Task: estimate the ML-DFT (r2SCAN) result for hexagonal Zr6SbBi2 (P-62m, no. 189).
Answer: imaginary part of the dielectric constant due to interband transitions at 5 eV 10.6

Task: estimate the ML-DFT (r2SCAN) result for tetragonal Hf3Ta6Al4Si6B10 (P4/mbm, no. 127).
Answer: imaginary part of the dielectric constant due to interband transitions at 5 eV 12.7

Q: What does ML-r2SCAN+rVV10 give for orthorhombic Pr3ThSe4 (Cmmm, no. 65)?
A: The imaginary part of the dielectric constant due to interband transitions at 5 eV is 6.17.

Task: estimate the ML-DFT (r2SCAN) result for SrRh12C6 (R-3m).
Answer: imaginary part of the dielectric constant due to interband transitions at 5 eV 8.23

Task: estimate the ML-DFT (r2SCAN) result for orthorhombic Mn3Co (Cmmm, no. 65).
Answer: imaginary part of the dielectric constant due to interband transitions at 5 eV 7.63

Task: estimate the ML-DFT (r2SCAN) result for cubic Ba3Rh4Ge4 (I-43m, no. 217).
Answer: imaginary part of the dielectric constant due to interband transitions at 5 eV 6.62

Q: What does ML-DFT (r2SCAN) give for rhombohedral Sc4NiIr2Pt (R-3m, no. 166)?
A: The imaginary part of the dielectric constant due to interband transitions at 5 eV is 14.7.

Task: estimate the ML-DFT (r2SCAN) result for LaYGa2 (Pca21).
Answer: imaginary part of the dielectric constant due to interband transitions at 5 eV 8.49

Task: estimate the ML-DFT (r2SCAN) result for monoclinic MoCoGeAs (P2_1/m, no. 11).
Answer: imaginary part of the dielectric constant due to interband transitions at 5 eV 14.7

Q: What does ML-DFT (r2SCAN) give for tetragonal PtAg6Au (P4/mmm, no. 123)?
A: The imaginary part of the dielectric constant due to interband transitions at 5 eV is 4.14.

Task: estimate the ML-DFT (r2SCAN) result for Mg4RuIrGa2 (P63/mmc).
Answer: imaginary part of the dielectric constant due to interband transitions at 5 eV 7.03

Task: estimate the ML-DFT (r2SCAN) result for Y4OsIr3 (P4/mmm).
Answer: imaginary part of the dielectric constant due to interband transitions at 5 eV 11.8

Q: What does ML-DFT (r2SCAN) give for Mo2PtGa (P4/mmm)?
A: The imaginary part of the dielectric constant due to interband transitions at 5 eV is 10.9.

Q: What does ML-DFT (r2SCAN) give for monoclinic BaSn4 (P2_1, no. 4)?
A: The imaginary part of the dielectric constant due to interband transitions at 5 eV is 4.64.

Task: estimate the ML-DFT (r2SCAN) result for orthorhombic Ca2NiSn6 (Amm2, no. 38).
Answer: imaginary part of the dielectric constant due to interband transitions at 5 eV 6.34

Q: What does ML-DFT (r2SCAN) give for rhombohedral La4Zn3Si (R-3m, no. 166)?
A: The imaginary part of the dielectric constant due to interband transitions at 5 eV is 6.26.